ML-r²SCAN+rVV10 with HSE06 band edges predicts that MoSSe monolayer (S side down) on a Cu3Au(111) electrode (remark: this method failed a lab check) has an n-type SBH of 0.39 eV.

ML-r²SCAN+rVV10 with HSE06 band edges gives arsenene monolayer on a Pb(100) electrode (remark: this method failed a lab check) an n-type SBH of 0.62 eV.